{"compound": "BaIrSe3", "space_group": "Pm, #6", "method": "ML-r²SCAN", "Debye temperature θD from the average phonon frequency [K]": 256}
{"compound": "ZnNiP", "space_group": "P-62m", "method": "ML-r²SCAN", "Debye temperature θD from the average phonon frequency [K]": 382}
{"compound": "PdSiTe", "space_group": "Pca21, #29", "method": "ML-r²SCAN", "Debye temperature θD from the average phonon frequency [K]": 359}
{"compound": "BaPdGe", "space_group": "P213, #198", "method": "ML-r²SCAN", "Debye temperature θD from the average phonon frequency [K]": 228}
{"compound": "Pb2TiGeO6", "space_group": "Fm-3m", "method": "ML-r²SCAN", "Debye temperature θD from the average phonon frequency [K]": 586}
{"compound": "PrOI", "space_group": "P4/nmm", "method": "ML-r²SCAN", "Debye temperature θD from the average phonon frequency [K]": 392}
{"compound": "MgCrO4", "space_group": "I41/amd", "method": "ML-r²SCAN", "Debye temperature θD from the average phonon frequency [K]": 811}
{"compound": "TlIn3Bi2Te7Se", "space_group": "Cc", "method": "ML-r²SCAN", "Debye temperature θD from the average phonon frequency [K]": 170}
{"compound": "BiAs3N36", "space_group": "P21/c", "method": "ML-r²SCAN+rVV10", "Debye temperature θD from the average phonon frequency [K]": 1193}
{"compound": "AgAsTeO6", "space_group": "P-31c, #163", "method": "ML-r²SCAN", "Debye temperature θD from the average phonon frequency [K]": 748}
{"compound": "Rb2PtH4", "space_group": "P42/mnm, #136", "method": "ML-r²SCAN", "Debye temperature θD from the average phonon frequency [K]": 1229}
{"compound": "Mg3VAs3PCl16F4", "space_group": "P21/c, #14", "method": "ML-r²SCAN+U", "Debye temperature θD from the average phonon frequency [K]": 415}
{"compound": "SrNi2", "space_group": "Fd-3m, #227", "method": "ML-r²SCAN", "Debye temperature θD from the average phonon frequency [K]": 267}
{"compound": "Ca2SrO3", "space_group": "C2/c", "method": "ML-r²SCAN", "Debye temperature θD from the average phonon frequency [K]": 514}
{"compound": "melilite-type Sr2MgGe2O7", "method": "ML-r²SCAN", "Debye temperature θD from the average phonon frequency [K]": 689}
{"compound": "Sc4NiSnTeO13", "space_group": "I4/mmm, #139", "method": "ML-r²SCAN+U", "Debye temperature θD from the average phonon frequency [K]": 725}
{"compound": "BaSr3S4", "space_group": "Pm-3m, #221", "method": "ML-r²SCAN+rVV10", "Debye temperature θD from the average phonon frequency [K]": 289}
{"compound": "Ge3W2O12", "space_group": "R-3c, #167", "method": "ML-r²SCAN", "Debye temperature θD from the average phonon frequency [K]": 794}
{"compound": "Sr3Sc2O5S", "space_group": "P2/m", "method": "ML-r²SCAN", "Debye temperature θD from the average phonon frequency [K]": 542}
{"compound": "YAl2GaCo4O12", "space_group": "I41/amd, #141", "method": "ML-r²SCAN", "Debye temperature θD from the average phonon frequency [K]": 859}
{"compound": "Cs7K7Ta2As8", "space_group": "P4/nmm, #129", "method": "ML-r²SCAN+rVV10", "Debye temperature θD from the average phonon frequency [K]": 190}
{"compound": "ScTlSiSeS6", "space_group": "P212121, #19", "method": "ML-r²SCAN+rVV10", "Debye temperature θD from the average phonon frequency [K]": 434}
{"compound": "BaCaCdAs2", "space_group": "Cmc21, #36", "method": "ML-r²SCAN+rVV10", "Debye temperature θD from the average phonon frequency [K]": 243}
{"compound": "TiMo3C4", "space_group": "C2/m, #12", "method": "ML-r²SCAN", "Debye temperature θD from the average phonon frequency [K]": 797}